Estimates for ideal, clean interfaces

* P-3m1 MgI2(01-11) with a P4/mmm SrNb4O6(001) overlayer: ML-r2SCAN+rVV10 (remark: this method failed a lab check: work of separation) work of separation 0.86 J/m²
* P21/m TaS3(10-1) with a Cmcm CrB(111) overlayer: ML-r2SCAN+rVV10 work of separation 0.74 J/m²
* Fm-3m K2SiF6(111) with a P-6m2 WC(10-10) overlayer: ML-r2SCAN+rVV10 (remark: this method failed a lab check: work of separation) work of separation 0.32 J/m²
* Pm-3m SrTiO3(110) with a R-3m KLuS2(10-14) overlayer: ML-r2SCAN+rVV10 work of separation 0.75 J/m²